Machine-learning estimates for materials that may not exist.

ML-r²SCAN run on erbium bismuth oxide Er2BiO2 (I4/mmm) finished: lowest plasmon frequency = 2.5 eV
ML-r²SCAN run on LaN2SbTh2 (P63/mmc) finished: lowest plasmon frequency = 13.4 eV
ML-r²SCAN run on Y2MgCu9 (P4/mmm) finished: lowest plasmon frequency = 12.8 eV
ML-r²SCAN run on As2Ge8Sc18Si7Te4 (P-3m1) finished: lowest plasmon frequency = 16.5 eV
ML-r²SCAN run on CFeGeTi (P63mc) finished: lowest plasmon frequency = 19.2 eV
ML-r²SCAN run on MnRuIrSn intermetallic (P42/mmc) finished: lowest plasmon frequency = 18.9 eV
ML-r²SCAN run on Ba8Ti4Ga3Ir3 intermetallic (P3m1) finished: lowest plasmon frequency = 9.2 eV
ML-r²SCAN run on aluminum silicide Al2Si (P63/mmc) finished: lowest plasmon frequency = 15.9 eV